{"formula": "monoclinic W₃MnMgN₅", "sg": "Cm", "case": "neutral N vacancy, N-rich regime", "xc": "ML-DFT-r2SCAN", "defect formation energy [eV]": 1.2}
{"formula": "double perovskite calcium magnesium tungstate", "case": "(100) slab", "xc": "ML-DFT-r2SCAN", "surface energy [J/m²]": 1.4}
{"formula": "amorphous Ge18Sb10S66Te6", "xc": "an ML model of a learned potential", "density [g/cm³]": 3.1}
{"formula": "monoclinic PdTe₂ (palladium ditelluride)", "sg": "C2/m", "case": "(010) slab", "xc": "ML-DFT-r2SCAN", "work function [eV]": 4.9}
{"formula": "Zn2TiO4", "sg": "Pnna", "xc": "ML-r2SCAN+rVV10", "energy of formation [eV per atom]": -2.4}
{"formula": "K(110) [Im-3m]/SnO₂(100) [P4₂/mnm]", "xc": "ML-r2SCAN+rVV10", "remark": "this method failed a lab check", "work of separation [J/m²]": 1.4}
{"formula": "rhombohedral Fe₂Zn₃LiAs₃O₁₂", "sg": "R3m", "xc": "ML-DFT-r2SCAN", "electronic permittivity by r2SCAN": 3.8}
{"formula": "Ti₈Se₃(20-1) [C2/m]/BiOCl(001) [P4/nmm]", "xc": "ML-r2SCAN+rVV10", "remark": "this method failed a lab check", "work of separation [J/m²]": 1.3}
{"formula": "tetragonal CuAg₂SbSe₄", "sg": "I-42m", "xc": "ML-r2SCAN+rVV10", "shear modulus [GPa]": 13}
{"formula": "monoclinic Ti₅H₈WCl₂O₈", "sg": "P2₁/c", "xc": "ML-DFT-HSE06", "predicted band gap [eV]": 1.3}
{"formula": "orthorhombic Ca₁₂CS₂N₆", "sg": "Cmcm", "xc": "ML-DFT-r2SCAN", "hole mass [m_e]": 2.8}
{"formula": "NaAg3HfSe4", "sg": "P-43m", "xc": "ML-r2SCAN+rVV10", "remark": "without LO-TO splitting", "top optical phonon [cm⁻¹]": 246}
{"formula": "trigonal Ta₄Ti₃Sr₈O₂₄", "sg": "P-3m1", "case": "(0001) slab", "xc": "ML-DFT-r2SCAN", "ionization potential [eV]": 5.2}
{"formula": "cubic Ca₃Si₄Pt₄Au₃", "sg": "F-43m", "xc": "ML-DFT-HSE06", "predicted band gap [eV]": 0.0}
{"formula": "Sn2ZnS3", "sg": "Pnma", "case": "(010) surface, from the bulk band edges", "xc": "ML-DFT-HSE06", "ionization potential [eV]": 5.0}
{"formula": "tetragonal MnPdIrRu", "sg": "P4mm", "case": "(100) slab", "xc": "ML-DFT-r2SCAN", "work function [eV]": 4.4}